# Properties predicted by machine learning

amorphous As₂₈Ge₃₃Sb₃₉ was studied in ML-r2SCAN+rVV10 (remark: a learned potential made the glass), where its energy of formation equals 0.13 eV per atom. Within ML-r2SCAN+rVV10, amorphous Al₀.₆₈La₀.₁₆Nb₀.₁₆O₁.₆₆ (remark: a learned potential made the glass) is found to have an energy of formation of -3.27 eV per atom.